Neural-network predictions (not simulated directly).

| formula | symmetry | case | method | remark | trap level Et − Ev (1+/0) [eV] |
|---|---|---|---|---|---|
| K2ZnGe2O6 | C2221 | O vacancy | ML-r²SCAN with HSE06 band edges | further charges may be stable | 1.9 |
| BaTiO3 (barium titanate) | #160 | Y_{Ba} | ML-HSE06 hybrid DFT | further charges may be stable | 3.6 |